Estimates, from a fitted model

Columns: ML-estimated electron affinity EA [eV]; ML-estimated melting temperature [K]; ML-estimated bandgap [eV]
C0.7N0.3 2.96 767 3.33
LiSr2Y(CN2)4 1.29 1328 4.12
AgB0.952O0.952N0.9Br0.1 3.40 944 2.94
H6InSeO2Br3 3.45 492 3.28
YTl3As2O8 2.14 1185 3.68
EuBr3 (P6_3/m) 5.01 883 2.61
NiAg2SnSe4 4.83 902 0.85
KSnCl3 2.61 526 3.53
Pr8NiO13 1.91 2250 3.17
AlAs0.8P0.2 4.22 1991 2.14
SeF6 4.50 154 6.77
SeCl2 4.45 349 2.72
Ag3C12Cu3N10S9 3.54 535 2.61
MnGeH6Cl3O 2.61 440 4.57
Mg0.9Hg0.1Te 3.70 1311 2.44
CF6NPbI3 4.24 441 2.70
Si0.8Sn0.2Br4 3.62 337 3.47
Zr1.03Se1.96S0.04 5.13 1612 1.14
GeH5CO3N2 2.60 489 4.89
CsCu 1.72 566 2.35
Rb3Nd3SnSe8 2.87 1326 1.98
Nb0.5Zr0.5S1.85 (P4/nmm) 5.24 1675 0.72
InGeS 4.44 1079 1.30
Sb3TeCl13 4.18 430 2.74
Lu2Se3 3.22 2003 2.41
K0.85Cs0.15Br 0.65 948 6.92
SnH6Cl3NO 2.80 461 3.80